Estimated by a model fitted to DFT

At the surrogate r²SCAN+rVV10 level, the cubic Ni3Ge(100)/monoclinic Pd7Se2(001) interface shows a work of separation W_sep of 3.69 J/m2.
At the surrogate r²SCAN+rVV10 level, the hexagonal LiPd(10-10)/tetragonal Pt2Si(112) interface shows a work of separation W_sep of 3.58 J/m2.